{"compound": "C12H13ClN2OS", "space_group": "P-1", "method": "ML-HSE", "predicted energy band gap [eV]": 3.9}
{"compound": "Ba5Al2Bi6", "space_group": "Pbam", "system": "(201) surface", "method": "ML-r²SCAN", "work function φ [eV]": 3.4}
{"compound": "orthorhombic Ni6 Pd3 Th2", "space_group": "Pnma", "method": "ML-r²SCAN", "remark": "without LO-TO splitting", "highest optical phonon frequency at Γ [cm⁻¹]": 269}
{"compound": "tetragonal Ca2 Ga1 O4", "space_group": "I4/mmm", "method": "ML-r²SCAN+U", "shear modulus of elasticity [GPa]": 60}
{"compound": "MgBe2O3", "space_group": "Cmc21", "system": "(130) surface", "method": "ML-r²SCAN", "ionization potential [eV]": 6.2}
{"compound": "hexagonal Ba2 Co3 O8", "space_group": "P63mc", "method": "ML-r²SCAN", "B0 [GPa]": 111}
{"compound": "tetragonal Au1 Si4 Sr2 V3", "space_group": "P-4m2", "method": "ML-r²SCAN", "shear modulus of elasticity [GPa]": 52}
{"compound": "amorphous As53Ge19Se28", "method": "ML-r²SCAN", "remark": "a learned potential made the glass", "dielectric constant κ (static)": 14}